Output of a DFT surrogate for materials that may not exist (not first-principles results)

Calculations on Ca2CrSnO6 (P2_1/m) with ML-r2SCAN+U (remark: without LO-TO splitting) yield a maximum zone-center phonon frequency (no LO-TO splitting) of 757 cm-1.

With ML-r2SCANh, we obtain for Ge2SiO6 (Ibam) (remark: without LO-TO splitting) a maximum zone-center phonon frequency (no LO-TO splitting) of 1114 cm-1.

With ML-DFT-r2SCAN, we obtain for FrK5F6 (C2/m) (remark: without LO-TO splitting) a maximum zone-center phonon frequency (no LO-TO splitting) of 281 cm-1.

With ML-DFT-r2SCAN, we obtain for ZrTiSnO6 (P4_2nm) (remark: without LO-TO splitting) a maximum zone-center phonon frequency (no LO-TO splitting) of 785 cm-1.

With ML-DFT-r2SCAN, we obtain for BaFe12B6 (R-3m) (remark: without LO-TO splitting) a maximum zone-center phonon frequency (no LO-TO splitting) of 646 cm-1.

Calculations on InCrTe2 (P-6m2) with ML-r2SCAN+rVV10 (remark: without LO-TO splitting) yield a maximum zone-center phonon frequency (no LO-TO splitting) of 223 cm-1.

With ML-DFT-r2SCAN, we obtain for HfNiAlN3 (Cc) (remark: without LO-TO splitting) a maximum zone-center phonon frequency (no LO-TO splitting) of 792 cm-1.

With ML-DFT-r2SCAN, we obtain for BaCa5Te6 (C2/m) (remark: without LO-TO splitting) a maximum zone-center phonon frequency (no LO-TO splitting) of 200 cm-1.

With ML-DFT-r2SCAN, we obtain for K2Hg3S4 (Fddd) (remark: without LO-TO splitting) a maximum zone-center phonon frequency (no LO-TO splitting) of 343 cm-1.

With ML-r2SCAN+rVV10, we obtain for ordered Ba5PoTe1.5Se1.25S1.25 (Cmcm) (remark: without LO-TO splitting) a maximum zone-center phonon frequency (no LO-TO splitting) of 208 cm-1.

Calculations on (NH4)2TeBr6 (P2) with ML-r2SCAN+rVV10 (remark: without LO-TO splitting) yield a maximum zone-center phonon frequency (no LO-TO splitting) of 3492 cm-1.

Calculations on Ba2CuF7 (C2/c) with ML-DFT-r2SCAN (remark: without LO-TO splitting) yield a maximum zone-center phonon frequency (no LO-TO splitting) of 602 cm-1.

Calculations on SrTcSn3Mo2 (C2/m) with ML-DFT-r2SCAN (remark: without LO-TO splitting) yield a maximum zone-center phonon frequency (no LO-TO splitting) of 284 cm-1.

Calculations on Ra2MgPuO6 (Fm-3m) with ML-r2SCAN+U (remark: without LO-TO splitting) yield a maximum zone-center phonon frequency (no LO-TO splitting) of 669 cm-1.

With ML-HSEsol, we obtain for MgMoN2 (C2/m) (remark: without LO-TO splitting) a maximum zone-center phonon frequency (no LO-TO splitting) of 765 cm-1.

Calculations on Ca3Ti2SO6 (C2/m) with ML-DFT-r2SCAN (remark: without LO-TO splitting) yield a maximum zone-center phonon frequency (no LO-TO splitting) of 700 cm-1.

Calculations on Ba4AgF10 (R-3m) with ML-PBEsol+U (remark: without LO-TO splitting) yield a maximum zone-center phonon frequency (no LO-TO splitting) of 384 cm-1.

Calculations on BaSr2P3Pd2Pt (F-43m) with ML-DFT-r2SCAN (remark: without LO-TO splitting) yield a maximum zone-center phonon frequency (no LO-TO splitting) of 305 cm-1.

With ML-DFT-r2SCAN, we obtain for Cs3BaPb2F9 (P-3m1) (remark: without LO-TO splitting) a maximum zone-center phonon frequency (no LO-TO splitting) of 385 cm-1.

With ML-DFT-r2SCAN, we obtain for La10Y17B12N39 (Pmn2_1) (remark: without LO-TO splitting) a maximum zone-center phonon frequency (no LO-TO splitting) of 1381 cm-1.

Calculations on Hf3Mn2S2O6 (P-3) with ML-r2SCAN+U (remark: without LO-TO splitting) yield a maximum zone-center phonon frequency (no LO-TO splitting) of 713 cm-1.

With ML-DFT-r2SCAN, we obtain for Li2MgCr2O8 (Amm2) (remark: without LO-TO splitting) a maximum zone-center phonon frequency (no LO-TO splitting) of 1028 cm-1.

Calculations on LaSnW2O8 (P-1) with ML-DFT-HSE06 (remark: without LO-TO splitting) yield a maximum zone-center phonon frequency (no LO-TO splitting) of 882 cm-1.

With ML-DFT-r2SCAN, we obtain for AgZn2SbSe4 (I-42m) (remark: without LO-TO splitting) a maximum zone-center phonon frequency (no LO-TO splitting) of 207 cm-1.

With ML-r2SCAN+rVV10, we obtain for ZnIn2Se2S2 (C2) (remark: without LO-TO splitting) a maximum zone-center phonon frequency (no LO-TO splitting) of 312 cm-1.

Calculations on Sc3MgAg4 (R-3m) with ML-DFT-r2SCAN (remark: without LO-TO splitting) yield a maximum zone-center phonon frequency (no LO-TO splitting) of 240 cm-1.

Calculations on Ba3Cu2O5 (P222_1) with ML-DFT-r2SCAN (remark: without LO-TO splitting) yield a maximum zone-center phonon frequency (no LO-TO splitting) of 541 cm-1.

With ML-DFT-HSE06, we obtain for Lu2Hf2O7 (Fd-3m) (remark: without LO-TO splitting) a maximum zone-center phonon frequency (no LO-TO splitting) of 815 cm-1.

With ML-r2SCAN+U, we obtain for TaV3O8 (C2) (remark: without LO-TO splitting) a maximum zone-center phonon frequency (no LO-TO splitting) of 840 cm-1.

Calculations on Tl2TeO6 (P2/c) with ML-DFT-r2SCAN (remark: without LO-TO splitting) yield a maximum zone-center phonon frequency (no LO-TO splitting) of 712 cm-1.

Calculations on KSnF3 (C2/m) with ML-r2SCAN+U (remark: without LO-TO splitting) yield a maximum zone-center phonon frequency (no LO-TO splitting) of 463 cm-1.

With ML-DFT-r2SCAN, we obtain for Ca2Gd3ZnBiO10 (P1) (remark: without LO-TO splitting) a maximum zone-center phonon frequency (no LO-TO splitting) of 608 cm-1.